Estimates for ideal, clean interfaces

Formula; Method; Remark; Result
Tl(0001) on LaInO3(100) (orthorhombic perovskite structure); estimated r2SCAN+rVV10; this method failed a lab check: a work of adhesion's change between two substrates; separation work 0.78 J/m2
P4/mmm CoPt(100) on Pmmn Ag3Sn(100); estimated r2SCAN+rVV10; -; ideal work of separation (W_sep) 2.99 J/m2
antiperovskite Ti3AlN(110) on an orthorhombic ScGe(010) substrate; estimated r2SCAN+rVV10; -; ideal work of separation (W_sep) 3.11 J/m2
F-43m AlAs(110) on I-42d CuGaSe2(101); estimated r2SCAN+rVV10; -; ideal work of separation (W_sep) 0.72 J/m2
half-Heusler VFeSb(110) on a cubic TiCoSb(100) substrate; estimated r2SCAN+rVV10; -; ideal work of separation (W_sep) 2.71 J/m2
orthorhombic YSi(010) on a rhombohedral RbIO3(11-20) substrate; estimated r2SCAN+rVV10; this method failed a lab check: work of separation; ideal work of separation (W_sep) 2.86 J/m2
Fm-3m ScSb(100) on I4/mmm ZrAl3(001); estimated r2SCAN+rVV10; -; ideal work of separation (W_sep) 1.9 J/m2
P-6m2 WC(10-10) on Pnma CuSbS2(001); estimated r2SCAN+rVV10; this method failed a lab check: work of separation; ideal work of separation (W_sep) 1.19 J/m2